Estimated by a model fitted to DFT

Compound; Functional; Remark; Work of separation [J/m²]
Cmmm Nb5B6(010) on P4mm PbTiO3(100); estimated r2SCAN+rVV10; this method failed a lab check: work of separation; 2.94
hexagonal AcCl₃(101̄0) on top of orthorhombic LiC(112); estimated r2SCAN+rVV10; -; 0.36
R-3m LiPb(01-12) on R-3 Mo3Te4(10-11); estimated r2SCAN+rVV10; -; 0.89
cubic TiRu(111) on top of orthorhombic NiB(110); estimated r2SCAN+rVV10; -; 4.82
cubic ScRh₃(111) on top of hexagonal NbN(101̄0); estimated r2SCAN+rVV10; -; 3.07
cubic Rh(111) on top of SiO₂(101) (P4₁2₁2); estimated r2SCAN+rVV10; this method failed a lab check: work of separation; 2.09
tetragonal NbTe₄(110) on top of tetragonal ZnF₂(110); estimated r2SCAN+rVV10; this method failed a lab check: work of separation; 0.29
cubic ZrMo₂(111) on top of cubic DyH₂(111); estimated r2SCAN+rVV10; -; 2.7
tetragonal Hf₂Ge(112) on top of cubic Pt(111); estimated r2SCAN+rVV10; -; 5.07
cubic Ca(111) on top of cubic Mo(111); estimated r2SCAN+rVV10; -; 2.36
ZrO2-terminated BaZrO₃(001) (cubic perovskite structure)–Pb(001) interface; estimated r2SCAN+rVV10; this method failed a lab check: a work of adhesion's change between two substrates; 0.53
tetragonal Ba₂TiSi₂O₈(100) on top of tetragonal GeO₂(101); estimated r2SCAN+rVV10; -; 1.15
cubic Pt(111) on top of hexagonal ZrB₂(101̄1); estimated r2SCAN+rVV10; -; 4.51
tetragonal SrTiN₂(001) on top of tetragonal Cu₂WS₄(001); estimated r2SCAN+rVV10; -; 0.66
I4/mmm In(101) on P63/mmc Ti2GaN(0001); estimated r2SCAN+rVV10; -; 3.12
orthorhombic BaPd(010) on top of hexagonal K₃Bi(0001); estimated r2SCAN+rVV10; this method failed a lab check: work of separation; 0.39
cubic Fe₄N(111) on top of cubic SrPd₂(111); estimated r2SCAN+rVV10; -; 2.29
cubic ScPt₃(111) on top of cubic ZrO₂(111); estimated r2SCAN+rVV10; this method failed a lab check: work of separation; 1.46
SiC(110) (zinc blende structure)–Os(0001) interface; estimated r2SCAN+rVV10; this method failed its lab check; 4.11
hexagonal LaGa₂(0001) on top of cubic YPt₃(111); estimated r2SCAN+rVV10; -; 2.85
tetragonal Pt₂Si(100) on top of cubic TiPtSn(100); estimated r2SCAN+rVV10; this method failed a lab check: work of separation; 2.69
orthorhombic ZrPtGe(001) on top of orthorhombic BaCu₂S₂(101); estimated r2SCAN+rVV10; this method failed a lab check: work of separation; 2.07
P63/mmc Ru(10-10) on I4/mmm Pa(101); estimated r2SCAN+rVV10; -; 5.91
hexagonal Sr(101̄0) on top of cubic V₃Sn(100); estimated r2SCAN+rVV10; -; 1.83
cubic CoSi₂(111) on top of tetragonal Sn(100); estimated r2SCAN+rVV10; -; 1.79
P63/mmc Mo2GaC(0001) on P63/mmc MoSe2(0001); estimated r2SCAN+rVV10; this method failed a lab check: work of separation; 1.47
P4/mbm Mo3B2(201) on P63/mmc Lu(0001); estimated r2SCAN+rVV10; -; 3.85
tetragonal BaSe₃(100) on top of cubic GaSb(111)A; estimated r2SCAN+rVV10; -; 1.29
cubic YNi₂(111) on top of cubic AlSb(111)B; estimated r2SCAN+rVV10; this method failed a lab check: work of separation; 3.08
cubic Cu(100) on top of orthorhombic Ag₃Sn(100); estimated r2SCAN+rVV10; -; 2.53
Pnnm Pd2B(101) on Fd-3m MgAl2O4(111); estimated r2SCAN+rVV10; this method failed a lab check: work of separation; 2.17
rhombohedral BaTiO₃(112̄0) on top of orthorhombic HfGeTe₄(010); estimated r2SCAN+rVV10; -; 0.39